This document contains no calculations or measurements, only machine-learned estimates of what each named method would give. Some random noise has been added.

In the case of RuAl (110) on rhombohedral perovskite-structured LaAlO$_{3}$ (10$\bar{1}$4) with 7.4 atoms of carbon per square nanometre between them (remark: not checked against measurements), the interfacial work of separation (both surfaces relaxed, impurity retained by the one that binds it more strongly) from ML-DFT-r2SCAN is 1.2 J m⁻².
Entry for TiAl (101) on rock salt-structured CaO (001) with 8.8e14 carbon atoms per square centimetre trapped beneath the film (remark: this method failed a lab check: a work of adhesion's change between two substrates): ML-r²SCAN+rVV10 separation energy per unit area (after relaxation, impurity kept on the side that minimizes the energy) = about 1.0 J m⁻².
ML-r²SCAN+rVV10 | Nb (110) on rutile-structured MgF$_{2}$ (101) with a sheet density of 1.0e15 silicon atoms per cm² where the two meet (remark: this method failed a lab check: a work of adhesion's change between two substrates) | relaxed interfacial work of separation | about 0.5 J m⁻²
The predicted interfacial work of separation (both surfaces relaxed, impurity retained by the one that binds it more strongly) for In (101) on N-terminated TaN (0001) (tungsten carbide type) with sulfur at a dose of 6.0e14 cm^-2 where the two meet (remark: not checked against measurements), using ML-DFT-r2SCAN, is about 0.8 J m⁻².
What does ML-r²SCAN+rVV10 give for the film-substrate work of separation (including relaxation, with the impurity remaining on the surface where it is more stable) of Cu (111) in contact with Nb-terminated aluminium diboride-structured NbB$_{2}$ (0001) across an interface containing 0.15 ML of boron (remark: this method has passed no lab check, and failed one on pairs that react)? about 4.51 J m⁻².
For the film-substrate work of separation (including relaxation, with the impurity remaining on the surface where it is more stable) for Rh (001) in contact with HfO$_{2}$ (101) (tetragonal zirconia type) across an interface containing 1.2e15 chlorine atoms per square centimetre (remark: this method failed a lab check: a work of adhesion's change between two substrates), the ML-r²SCAN+rVV10 value is about 0.38 J m⁻².
For the Cu (111)/monoclinic tungsten trioxide-structured WO$_{3}$ (010) stack with 9.0 atoms/nm² of oxygen between the layers (remark: this method failed a lab check: a work of adhesion's change between two substrates), the relaxed work of separation (cost per unit area of detaching the film, with the impurity on the more favourable face) at the ML-r²SCAN+rVV10 level of theory is 0.2 J m⁻².
Property: film-substrate work of separation (including relaxation, with the impurity remaining on the surface where it is more stable); system: the Tl (0001)/TaN-terminated TaN (11$\bar{2}$1) (ε-TaN type) boundary decorated with magnesium impurities at 1.9e14 cm⁻² (remark: this method has passed no lab check, and failed one on pairs that react); ML-r²SCAN+rVV10 value: about 1.5 J m⁻².
